# Output of a DFT surrogate for possibly hypothetical materials (not simulated directly)

Q: What does ML-DFT-r2SCAN give for MgAlFe4 [F-43m, No. 216]?
A: The plasma energy is 4.76 eV.

Q: What does ML-DFT-r2SCAN give for Nowotny phase Mo5Si3C?
A: The enthalpy of formation is -0.33 eV/atom.

Task: estimate the ML-r2SCAN+rVV10 result for amorphous Te72Ge17Nb7La4 oxide (remark: a learned potential made the glass).
Answer: formation energy E_f -1.44 eV/atom

Q: What does ML-r2SCAN+rVV10 with HSE06 band edges give for Fm-3m PbSe (111) with a Fm-3m NdN (100) overlayer (remark: 4f levels left out)?
A: The valence band offset of NdN with respect to PbSe is -0.19 eV.

Q: What does ML-r2SCAN, quasi-harmonic to first order give for Al8As7N [P2_12_12_1, No. 19]?
A: The r2SCAN-calculated average linear thermal expansivity at T = 300 K is 4.9 ppm/K.

Q: What does ML-r2SCAN+U give for AgCu2HfTa3O11 [Cc, No. 9]?
A: The K0 is 191 GPa.

Task: estimate the ML-r2SCAN+U result for Ag2ScFe2(PO4)3 [C2/c, No. 15].
Answer: enthalpy of formation -2.25 eV/atom

Task: estimate the ML-DFT-r2SCAN result for Mg8Ag6Al [R-3, No. 148].
Answer: bulk resistivity at room temperature 7.9 micro-ohm cm

Task: estimate the ML-DFT-r2SCAN result for the a-HfSiO4–crystalline ZrC interface, interfacial oxygen 4.5 nm⁻² (remark: a learned potential made the glass; this method failed a lab check).
Answer: effective metal work function 3.85 eV

Task: estimate the ML-DFT-r2SCAN result for a dilute Sc solute in Ag [P63/mmc].
Answer: solution energy relative to the elemental solute -0.44 eV

Q: What does ML-DFT-r2SCAN give for SrLa2Al2HfO9 [P3c1, No. 158]?
A: The estimated bandgap is 4.71 eV.

Q: What does ML-DFT-HSE06 give for substitutional Mn on the Zr site in scheelite ZrGeO4 (remark: further charges may be stable)?
A: The transition level ε(+1/0) measured from the VBM is 0.58 eV.

Q: What does ML-r2SCAN+rVV10 give for amorphous HfBOxNy (Hf:B = 67:33, O:N = 39:61) (remark: a learned potential made the glass)?
A: The mass density (ρ) is 8.25 g/cm³.

Q: What does ML-HSE06 on a learned potential's paths give for Ca migration by the vacancy mechanism in Ca2Hf7O16 [R-3] (charge: 2, path: the easiest)?
A: The E_mig is 1.30 eV.

Q: What does ML-r2SCAN+rVV10, quasi-harmonic to first order give for Nb2O(SeO3)(SeO4) [C2/c]?
A: The r2SCAN-calculated average linear thermal expansivity at T = 300 K is 10.8 ppm/K.

Q: What does ML-DFT-r2SCAN give for Mg3ZnAu5 [P6_3/mcm, No. 193]?
A: The plasma energy is 6.49 eV.